Within ML-r²SCAN, Mg and Ta on each other's sites in TaMg2 in Immm (charge: 0) is found to have a swap energy ΔE$_{swap}$ for two nearby atoms of 1.0 eV.